Machine-learning estimates, not calculations

Fe (110)/TaSi2 (10-10) stack
functional: estimated r2SCAN+rVV10
work of separation: 3.91 J/m²